Surrogate-model predictions

{"formula": "wurtzite ZnO", "case": "nearest-neighbor pair of interstitial Na and an extra, interstitial Co atom", "xc": "surrogate HSE06", "remark": "shallow levels aren't counted", "E_C − ε(+3/+2) [eV]": 1.72}
{"formula": "wurtzite GaN", "case": "single Nb atom replacing Ga immediately neighbouring one Al atom in place of a host Ga atom", "xc": "surrogate HSE06", "remark": "shallow levels aren't counted", "E_C − ε(+1/0) [eV]": 0.51}